Estimated by a model fitted to DFT

Formula & Symmetry & Case & Functional & Remark & Result \\
\hline
4H-SiC & - & complex formed by a Sn atom occupying a C lattice site and Co at an interstitial site (Sn_C–Coᵢ) & ML-HSE06 hybrid DFT & shallow levels aren't counted & transition level above valence band (+2/+1) 0.68 eV \\
2H-MoS2 & P63/mmc & K on Mo's site next to Nb on Mo's site & ML-predicted HSE06 hybrid DFT & shallow levels aren't counted & transition level above valence band (-2/-3) 1.2 eV \\
o-HfO₂ & Pca2₁ & complex formed by F at an interstitial site and Mn at an interstitial site (Fᵢ–Mnᵢ) & ML-estimated HSE06 hybrid DFT & shallow levels aren't counted & transition level above valence band (+3/+2) 1.72 eV \\
ordered Hf₀.₅Zr₀.₅O₂ & Pc & complex formed by a Fe atom occupying a Zr lattice site and a Ga atom occupying a Zr lattice site (Fe_Zr–Ga_Zr), an ordered alloy & estimated HSE06 hybrid DFT & shallow levels aren't counted & transition level above valence band (0/-1) 1.07 eV \\
HfSiO₄ & I4₁/amd & complex formed by an As atom occupying an O lattice site and a Ba atom occupying a Si lattice site (As_O–Ba_Si) & estimated HSE06 hybrid DFT & shallow levels aren't counted & transition level above valence band (+1/-1) 3.34 eV \\
GaN & - & complex formed by a Ba atom occupying a Ga lattice site and a Se atom occupying a N lattice site (Ba_Ga–Se_N) & ML-estimated HSE06 hybrid DFT & shallow levels aren't counted & transition level above valence band (+2/+1) 0.34 eV \\
ZnGaInO₄ & P2/m & complex formed by a Mg atom occupying an In lattice site and F at an interstitial site (Mg_In–Fᵢ), an ordered alloy & estimated HSE06 hybrid DFT & shallow levels aren't counted & transition level above valence band (+1/0) 0.51 eV \\
α-Al₂O₃ & - & complex formed by a La atom occupying an Al lattice site and F at an interstitial site (La_Al–Fᵢ) & estimated HSE06 hybrid DFT & shallow levels aren't counted & transition level above valence band (+2/+1) 0.35 eV \\